Task: estimate the ML-r2SCAN meta-GGA result for SrCoAg (space group C2/m).
Answer: daylight through a 10 nm film 31.3 %

Task: estimate the ML-r2SCAN meta-GGA result for Pt2RhTa (space group I-4m2, No. 119).
Answer: colour CIELAB (L*) 78.0

Q: What does ML-r2SCAN meta-GGA give for MnNi9Sn2 (space group P4/mmm, No. 123)?
A: The elastic constant (C13) is 150 GPa.

Task: estimate the ML-r²SCAN+rVV10 result for MgNbS4Tl (space group P21/m, No. 11).
Answer: distance to the next valence band 0.084 eV

Task: estimate the ML-r²SCAN+rVV10 result for MnSb2SrZn (space group R-3m, No. 166).
Answer: lowest plasmon 13.0 eV

Q: What does ML-r2SCAN meta-GGA give for Ti3Hf3Pt2 (space group I-43m)?
A: The mean sound speed is 2.42 km/s.

Task: estimate the ML-r2SCAN meta-GGA result for HfISi2 (space group Cmcm, No. 63).
Answer: Debye temperature 237 K

Task: estimate the ML-r2SCAN meta-GGA result for B2CaRu3 (space group P6422, No. 181).
Answer: volume 13.5 Å³/atom

Task: estimate the ML-r2SCAN meta-GGA result for Ir4MgSi4Sr2 (space group Cmcm, No. 63).
Answer: permittivity at 633 nm (ε1) 0.6

Q: What does ML-r2SCAN meta-GGA give for O7Tb2Ti2 (space group Fd-3m, No. 227)?
A: The refractive index is 2.31.

Task: estimate the ML-r²SCAN+rVV10 and r²SCAN result for AsBiCa2Mg (space group Cmc21, No. 36).
Answer: hole polaron binding 17.7 meV

Task: estimate the ML-r2SCAN meta-GGA result for Ge7InN13Si2 (space group Pc, No. 7).
Answer: universal anisotropy index 0.213

Task: estimate the ML-r2SCAN meta-GGA result for CN4Th2 (space group P-3m1, No. 164).
Answer: reflectance below the gap 0.168

Task: estimate the ML-r2SCAN meta-GGA result for YIrGe (space group Pnma).
Answer: interband ε2 (0.5 eV) 31.0

Q: What does ML-r²SCAN+U shifted to the HSE06 gap give for Ca2O14P4Pb (space group Pbcn, No. 60)?
A: The onset of direct absorption at 10 per μm is 4.86 eV.

Task: estimate the ML-r2SCAN meta-GGA result for NbNiPt5Zn5 (space group Cm, No. 8).
Answer: resistivity times mean free path along worst axis 29.9 ×10⁻¹⁶ Ω m²

Task: estimate the ML-r2SCAN meta-GGA result for F6In2Mn (space group C2/c, No. 15).
Answer: elastic constant (C44) 23.9 GPa

Q: What does ML-r2SCAN meta-GGA give for Cu2SnZnZr4 (space group P4/mmm, No. 123)?
A: The sunlight absorbed by an opaque piece is 45.3 %.

Task: estimate the ML-r2SCAN meta-GGA result for H2O4RbS (space group Fdd2, No. 43).
Answer: r2SCAN gap without the coupling 6.43 eV

Q: What does ML-r²SCAN+rVV10 shifted to the HSE06 gap give for C14H6MnSrN2O8 (space group I41/a, No. 88)?
A: The refractive index at 589 nm (across c) is 1.80.

Task: estimate the ML-r2SCAN meta-GGA result for B4Co4Sn (space group P42/n, No. 86).
Answer: elastic constant (C66) 106.2 GPa

Task: estimate the ML-r²SCAN + SOC result for AlGaMnTe4 (space group Pmn21, No. 31).
Answer: conduction spin splitting 7.3 meV

Q: What does ML-r²SCAN+rVV10 with HSE06 band edges give for a Se antisite on the Cd site in ordered Mg0.75Cd0.25Se (space group P-43m, No. 215) (remark: further charges may be stable)?
A: The transition level below conduction band (+1/0) is 2.18 eV.

Task: estimate the ML-r2SCAN meta-GGA result for H4SiTe (space group Amm2, No. 38).
Answer: ionic permittivity 0.99